Machine-learning estimates, not calculations

{"formula": "4H-silicon carbide", "case": "complex formed by a palladium-on-silicon substitution and hydrogen at an interstitial site (Pd_Si–H_i)", "xc": "ML-HSE06", "binding energy for neutral pair from neutral constituents (isolated defects minus complex) [eV]": 2.86}
{"formula": "tetragonal SrTiO3", "sg": "I4/mcm", "case": "Ga on Ti's site next to Li on Sr's site", "xc": "surrogate HSE06", "binding energy for EF at the CBM (isolated defects minus complex) [eV]": -0.08}
{"formula": "hexagonal germanium oxide", "case": "complex formed by a phosphorus-on-oxygen substitution and copper at an interstitial site (P_O–Cu_i)", "xc": "ML-predicted HSE06", "binding energy for Fermi level at the host's own trapped hole's level (isolated defects minus complex) [eV]": -2.26}
{"formula": "alpha-quartz silicon dioxide", "case": "complex formed by the silicon vacancy and sodium at an interstitial site (V_Si–Na_i)", "xc": "ML-predicted HSE06", "remark": "shallow levels aren't counted", "(-1/-2) double acceptor level above the valence band [eV]": 4.41}
{"formula": "zincite (zinc(II) oxide)", "case": "complex formed by an aluminum-on-zinc substitution and a strontium-on-zinc substitution (AlZn–SrZn)", "xc": "ML-predicted HSE06", "binding energy for neutral pair from neutral constituents (isolated defects minus complex) [eV]": 0.07}
{"formula": "beta-silicon nitride", "sg": "P63/m, hexagonal", "case": "complex formed by a lithium-on-silicon substitution and a strontium-on-silicon substitution (LiSi–SrSi)", "xc": "ML-HSE06", "binding energy for EF at the CBM (isolated defects minus complex) [eV]": -2.02}
{"formula": "α-gallium(III) nitride", "case": "complex formed by a silver-on-gallium substitution and a fluorine-on-nitrogen substitution (AgGa–FN)", "xc": "ML-predicted HSE06", "binding energy for EF at midgap (isolated defects minus complex) [eV]": 2.86}
{"formula": "bixbyite indium sesquioxide", "case": "complex formed by an aluminum-on-indium substitution and nitrogen at an interstitial site (Al_In–N_i)", "xc": "ML-HSE06", "binding energy for (Al_In–N_i) (q = +1) formed from Al_In (q = 0) + N_i (q = +1) (isolated defects minus complex) [eV]": 0.7}